Estimates, from a fitted model

# ML-estimated band gap E_g [electron volts]; ML-estimated Young's modulus [gigapascals]
BeRh<sub>2</sub>O<sub>4</sub> [Fd-3m]: 2.2 216
AgMoS2: 1.0 86
CuAl<sub>10</sub>O<sub>16</sub>: 4.3 284
CsSnBrF2: 3.5 20.6
InAg<sub>1.75</sub>Sb<sub>5.5</sub>P<sub>0.25</sub>Se<sub>11</sub>: 1.0 34.2
NiSn<sub>9</sub>Mo<sub>4</sub>O<sub>22</sub>: 2.0 65
KTaCuS<sub>3</sub>: 1.2 57
RbIn<sub>6</sub>BiTe<sub>2</sub>Se<sub>9</sub>: 1.4 32.4
MoS<sub>1.75</sub>Se<sub>0.25</sub> [P6<sub>3</sub>/mmc]: 1.8 97
RbYSnSe<sub>4</sub>: 1.9 31.0
Li<sub>3</sub>Gd<sub>3</sub>W<sub>2</sub>O<sub>12</sub>: 4.0 152
PrLa<sub>3</sub>S<sub>6</sub>: 2.3 85
Bi<sub>1.8</sub>Fe<sub>0.2</sub>O<sub>3</sub>: 2.5 78
calcium peroxide: 5.2 138
KFeTe2O6: 2.6 59
Ni<sub>0.9</sub>Hg<sub>0.1</sub>O: 3.0 186